* Fm-3m Pb(111) on F-43m AlAs(111)A: ML-r2SCAN+rVV10 with HSE06 band edges (remark: this method failed a lab check) φBn 1.05 eV
* cubic lanthanum antimonide (100)/orthorhombic BaCu₂Se₂(001) interface: ML-r2SCAN+rVV10 with HSE06 band edges (remark: this method failed a lab check) φBn 0.97 eV
* cubic lanthanum monotelluride (100)/barium azide (011) (Fddd) interface: ML-r2SCAN+rVV10 with HSE06 band edges (remark: this method failed a lab check) φBn 0.76 eV
* cubic yttrium dihydride (111)/cubic aluminum phosphide (110) interface: ML-r2SCAN+rVV10 with HSE06 band edges (remark: this method failed a lab check) φBn 0.47 eV
* cubic potassium(110)/cubic aluminum arsenide (110) interface: ML-r2SCAN+rVV10 with HSE06 band edges (remark: this method failed a lab check) φBn 0.57 eV
* cubic gold(110)/orthorhombic strontium yttrium oxide (001) interface: ML-r2SCAN+rVV10 with HSE06 band edges (remark: this method failed a lab check) φBn 2.69 eV
* orthorhombic nickel monoboride (110)/tetragonal tin dioxide (101) interface, coincidence cell 4: ML-r2SCAN+rVV10 with HSE06 band edges (remark: this method failed a lab check) φBn -0.01 eV
* tetragonal tungsten monoboride (001)/rhombohedral Ga₇Te₁₀(01-12) interface: ML-r2SCAN+rVV10 with HSE06 band edges (remark: this method failed a lab check) φBn 0.84 eV
* Fm-3m Al(111) on P2/c ScTaO4(010): ML-r2SCAN+rVV10 with HSE06 band edges (remark: this method failed a lab check) φBn 0.85 eV
* orthorhombic ditungsten carbide (111)/orthorhombic PtGeSe(010) interface: ML-r2SCAN+rVV10 with HSE06 band edges (remark: this method failed a lab check) φBn 0.25 eV
* cubic chromium(100)/tetragonal barium tungstate (001) interface: ML-r2SCAN+rVV10 with HSE06 band edges (remark: this method failed a lab check) φBn 1.26 eV
* orthorhombic copper germanide (100)/cubic lithium sulfide (111) interface: ML-r2SCAN+rVV10 with HSE06 band edges (remark: this method failed a lab check) φBn 2.60 eV
* Fm-3m Ir(100) on 4H SiC(11-20): ML-r2SCAN+rVV10 with HSE06 band edges (remark: this method failed a lab check) φBn 1.82 eV
* tungsten(100) (Im-3m)/monoclinic gallium oxide (100) interface: ML-r2SCAN+rVV10 with HSE06 band edges (remark: this method failed a lab check) φBn 0.04 eV
* I4/mcm Hf2Si(001) on I-4 BAsO4(100): ML-r2SCAN+rVV10 with HSE06 band edges (remark: this method failed a lab check) φBn 1.78 eV
* cubic terbium monotelluride (100)/orthorhombic strontium hafnate (010) interface: ML-r2SCAN+rVV10 with HSE06 band edges (remark: this method failed a lab check; 4f levels left out) φBn 0.85 eV
* Fd-3m NdMg2(111) on 4H SiC(0001)A, fit 2: ML-r2SCAN+rVV10 with HSE06 band edges (remark: this method failed a lab check; 4f levels left out) φBn 1.64 eV
* cubic cobalt disilicide (110)/rhombohedral boron(11-20) interface, coincidence cell 2: ML-r2SCAN+rVV10 with HSE06 band edges (remark: this method failed a lab check) φBn 2.02 eV
* tetragonal titanium trialuminide (112)/monoclinic HZO(001) [ferroelectric hafnia (100)] interface: ML-r2SCAN+rVV10 with HSE06 band edges (remark: this method failed a lab check) φBn 1.37 eV
* P-6m2 WC(10-10) on R3c BiFeO3(11-20): ML-r2SCAN+rVV10 with HSE06 band edges (remark: this method failed a lab check) φBn 1.28 eV
* hexagonal LaZn₅(0001)/cubic zinc aluminate (100) interface: ML-r2SCAN+rVV10 with HSE06 band edges (remark: this method failed a lab check) φBn 2.19 eV
* P63/mmc Ti2AlC(0001) on P21/c HfO2(111): ML-r2SCAN+rVV10 with HSE06 band edges (remark: this method failed a lab check) φBn 1.01 eV
* cubic scandium monosulfide (100)/orthorhombic ScAlN₂(110) [wurtzite (10-10)] interface: ML-r2SCAN+rVV10 with HSE06 band edges (remark: this method failed a lab check) φBn 1.18 eV
* hexagonal molybdenum phosphide (10-10)/trigonal titanium disulfide (0001) interface: ML-r2SCAN+rVV10 with HSE06 band edges (remark: this method failed a lab check) φBn 0.26 eV
* P42/mnm MoO2(100) on Ia-3 In2O3(100): ML-r2SCAN+rVV10 with HSE06 band edges (remark: this method failed a lab check) φBn -0.03 eV
* monoclinic Ni₃Sn₄(100)/trigonal praseodymium oxyselenide (0001) interface: ML-r2SCAN+rVV10 with HSE06 band edges (remark: this method failed a lab check; 4f levels left out) φBn 1.29 eV
* orthorhombic LaRh(010)/tetragonal Ba₂ZnN₂(001) interface: ML-r2SCAN+rVV10 with HSE06 band edges (remark: this method failed a lab check) φBn 0.08 eV
* P63/mmc C(0001) on R-3c Fe2O3(10-11): ML-r2SCAN+rVV10 with HSE06 band edges (remark: this method failed a lab check) φBn 1.02 eV
* Fd-3m YNi2(110) on F-43m TaRuSb(110): ML-r2SCAN+rVV10 with HSE06 band edges (remark: this method failed a lab check) φBn 0.65 eV
* orthorhombic zirconium pentatelluride (010)/rhombohedral indium fluoride (0001) interface: ML-r2SCAN+rVV10 with HSE06 band edges (remark: this method failed a lab check) φBn 1.06 eV
* Immm V3B4(110) on Pnma BaCu2Se2(100), fit 2: ML-r2SCAN+rVV10 with HSE06 band edges (remark: this method failed a lab check) φBn 0.90 eV
* trigonal hafnium ditelluride (0001)/orthorhombic indium oxyfluoride (011) interface: ML-r2SCAN+rVV10 with HSE06 band edges (remark: this method failed a lab check) φBn 0.41 eV